Formula; Space group; System; Functional; Remark; Result
non-crystalline Si₀.₅₈Ge₀.₁₈B₀.₁₅P₀.₀₉O₁.₉₇; -; -; ML-r²SCAN with HSE06's shift; "a learned potential made the glass; this method failed a lab check"; estimated E_Tauc 6.24 eV
non-crystalline Ge₃₃S₄₉Te₁₈; -; -; ML-r²SCAN+rVV10; a learned potential made the glass; formation energy relative to the pure elements -0.19 eV per atom
triclinic Be₆Rb₄K₈Cs₆O₁₅; P1̄; -; ML-r²SCAN; -; electron band mass 0.49 m0
triclinic FeSi₄As₄; P1; Te_As, in the growth regime where the defect forms most readily; ML-r²SCAN with HSE06 band edges; further charges may be stable; energy of defect formation with the Fermi level at the gap centre 0.68 eV
ZrO₂/Be₃Si interface; -; -; ML-r²SCAN; a learned potential made the glass; work of adhesion W_ad for rigid separation 3.02 J m⁻²
monoclinic Sr₄AsNTe; C2; -; ML-HSE; -; optical dielectric constant 6.45
Al₂O₃/largely disordered Sc₃Pt interface, with 2 interfacial O atoms per nm²; -; -; ML-r²SCAN; a learned potential made the glass; work of adhesion W_ad for rigid separation 4.06 J m⁻²
GaAs(001) with an YGa overlayer; -; -; ML-r²SCAN; -; interfacial energy γ -0.67 J m⁻²